Estimates, from a fitted model

For each compound: ML-estimated atomic volume Ω [Å³]; ML-estimated formation enthalpy [eV/atom]
Na6O18UW4, 14.22 -2.41
CsPa6Br11, 31.4 -1.55
NpH5CNaF5, 10.50 -1.97
Na3Th2Al3S6O28, 12.19 -2.44
UH4I2O4, 17.50 -1.56
AlPaS4 (Fm-3m), 22.4 -1.56
Na3MgU2HO8, 12.67 -2.78
Cs2US2Br4, 36.1 -1.72
U2WO6, 13.06 -3.15
Li2UCl6, 23.7 -2.11
Zr2AgPo, 22.0 -0.48
Si2U2H6O13, 12.18 -2.34
Np0.7Pr0.3W3, 18.30 0.07
Np3TlCl4O7 (Pna21), 20.0 -2.57
LiNaU2O7, 13.19 -3.02
U3Ag2C2S5N2, 18.64 -1.01
USnS, 23.0 -1.19
PaH7C4N2Cl6, 16.30 -0.67
Sr2GdPaO6, 15.76 -3.64
Th3O8, 13.86 -3.52
K2ThSb4O9, 18.45 -2.09
K2PuI5, 42.9 -1.57
CrUMn2O6, 11.62 -2.63
Sc0.98Th0.02Rh, 16.60 -0.99